Surrogate-model predictions

At the surrogate r2SCAN+rVV10 level, tetragonal NbP (001)/cubic YNiBi (110) (remark: this method failed a lab check: work of separation) shows a work of separation of 2.8 J/m².

At the surrogate r2SCAN+rVV10 level, Ti (0001) on top of FeSi-structured CoSi (001) (remark: this method has passed no lab check, and failed one on pairs that react) shows a work of separation of 4.6 J/m².

At the surrogate r2SCAN+rVV10 level, hexagonal Co (10-10)/rhombohedral CaGa2As2 (10-14) (remark: this method failed a lab check: work of separation) shows a work of separation of 2.3 J/m².

According to surrogate r2SCAN+rVV10, Sr (001) on top of ζ-Fe2N-structured V2C (111) (remark: this method has passed no lab check, and failed one on pairs that react) has a work of separation of 1.8 J/m².

At the surrogate r2SCAN+rVV10 level, cubic TiN (100)/cubic ZnSe2 (100) (remark: this method failed a lab check: work of separation) shows a work of separation of 1.1 J/m².

At the surrogate r2SCAN+rVV10 level, R-3m RbTbSe2(0001) on P63/mmc SrCuAs(11-20) shows a work of separation of 0.5 J/m².

At the surrogate r2SCAN+rVV10 level, orthorhombic BaBr2 (101)/orthorhombic MgGeN2 (100) shows a work of separation of 0.9 J/m².

According to surrogate r2SCAN+rVV10, cubic ZnTe (100)/tetragonal Ba2ZrO4 (001) has a work of separation of 1 J/m².

According to surrogate r2SCAN+rVV10, I4/mcm CuAl2(110) on R-3m TlBiS2(0001) (remark: this method failed a lab check: work of separation) has a work of separation of 0.5 J/m².

According to surrogate r2SCAN+rVV10, Pm-3m Ti3AlN(110) on I-42d MgSiAs2(101) (remark: this method failed a lab check: work of separation) has a work of separation of 3 J/m².

At the surrogate r2SCAN+rVV10 level, hexagonal Ru (0001)/cubic RuSi (110) (remark: this method failed a lab check: work of separation) shows a work of separation of 4.5 J/m².

According to surrogate r2SCAN+rVV10, orthorhombic Sr2Ge (100)/monoclinic MgWO4 (010) has a work of separation of 0.9 J/m².